Estimates for ideal, clean interfaces

We ran ML-predicted r2SCAN+rVV10 on a film of trigonal Ag2F(10-10) on monoclinic ZrTe3(001) and found that its work of separation is 0.73 J/m².